Estimates for ideal, clean interfaces

{"compound": "R-3c LaCuO₃(11-20) on R-3m Ca₂AsI(10-14)", "method": "ML-predicted r²SCAN+rVV10", "remark": "this method failed a lab check: work of separation", "work of separation per unit area [J m⁻²]": 1.71}
{"compound": "I4/mcm W₅Si₃(101) on R-3c TeO₃(01-12)", "method": "ML-predicted r²SCAN+rVV10", "remark": "this method failed a lab check: work of separation", "work of separation per unit area [J m⁻²]": 5.93}
{"compound": "Fd-3m LiGa(110) on Fm-3m LaMg₃(110)", "method": "ML-predicted r²SCAN+rVV10", "work of separation per unit area [J m⁻²]": 1.59}
{"compound": "P63/mmc BaAgP(0001) on P21 Te2O5(100)", "method": "ML-predicted r²SCAN+rVV10", "work of separation per unit area [J m⁻²]": 2.26}
{"compound": "Pm-3m YMg(110) on Fd-3m YPt₂(111)", "method": "ML-predicted r²SCAN+rVV10", "work of separation per unit area [J m⁻²]": 3.4}
{"compound": "P6₃/mmc Zr₃Al₃C₅(0001) on Fddd RuAl₂(111)", "method": "ML-predicted r²SCAN+rVV10", "remark": "this method failed a lab check: work of separation", "work of separation per unit area [J m⁻²]": 2.5}
{"compound": "Fm-3m Yb(111) on Pm-3m SrHg(110)", "method": "ML-predicted r²SCAN+rVV10", "work of separation per unit area [J m⁻²]": 1.39}
{"compound": "Fm-3m Pd(111) on P-4m2 HgCdTe₂(001) [zincblende (100)]", "method": "ML-predicted r²SCAN+rVV10", "remark": "this method failed a lab check: work of separation", "work of separation per unit area [J m⁻²]": 1.45}